Surrogate-model predictions for materials that may not exist (not simulated directly):

- CaCuMgSe₄V (space group Cmc2₁, No. 36): ML-DFT (r2SCAN) static k value 20.0
- O₅PbTi₂ (space group Pbam, No. 55): ML-PBEsol+U static k value 65.1
- Mg₄OPSb (space group I4mm, No. 107): ML-r2SCAN and r2SCAN+rVV10 static k value 20.6
- O₇Zr₃ (space group C2/m, No. 12): ML-DFT (r2SCAN) static k value 18.6
- LaNNa₃O₈Ta (space group P2/c, No. 13): ML-DFT (r2SCAN) static k value 12.1
- As₆CdSSi₃Zn₃ (space group R3, No. 146): ML-r2SCANh static k value 11.4
- FrLiSO₃·2H₂O (space group Cm, No. 8): ML-DFT (r2SCAN) static k value 6.40
- F₁₂GaMn₂Rb₅ (space group P1̄, No. 2): ML-r2SCAN+U, with HSE06's ε∞ static k value 8.8
- Cs2B6H6 (space group Fm-3m): ML-DFT (r2SCAN) static k value 4.68
- rubidium hexafluoroarsenate (RbAsF₆) (space group R3̄, No. 148): ML-DFT (r2SCAN) static k value 4.64
- CeKO₄Ti (space group P4/nmm, No. 129): ML-r2SCAN+U and HSE06 static k value 22.8
- Ga₃O₁₀Ru₂Sc (space group Cmcm, No. 63): ML-DFT (r2SCAN) static k value 21.4
- O₇Ra₂U₂ (space group C222, No. 21): ML-r2SCAN+U and HSE06 static k value 20.8
- Cd₂O₈Pd₃ (space group P6₃/m, No. 176): ML-DFT (r2SCAN) static k value 11.6
- CuAl2Si2O7F2 (space group Pnma): ML-r2SCANh static k value 6.12
- Hg2BeTe3 (space group Cmc21): ML-r2SCANh static k value 15.0
- Cu₂O₅Ti₂ (space group C2/m, No. 12): ML-r2SCAN+U and HSE06 static k value 20.6
- AlF₁₂K₂Li₂Na₂Sc (space group P1, No. 1): ML-DFT (r2SCAN) static k value 7.5
- Ag₃SbSe₃ (space group P6₃mc, No. 186): ML-r2SCANh static k value 14.0
- Fe₂RbS₃ (space group Cmcm, No. 63): ML-r2SCAN and HSE06 static k value 8.6
- alpha-bismuth stannate (space group Cc, No. 9): ML-PBE0 static k value 41.7
- Na₅O₅Ta (space group C2/c, No. 15): ML-DFT (r2SCAN) static k value 7.2
- F₅ORb₂V (space group P3̄1m, No. 162): ML-r2SCAN+U and HSE06 static k value 6.06
- FrGdPo2 (space group R-3m): ML-r2SCAN+rVV10 static k value 13.9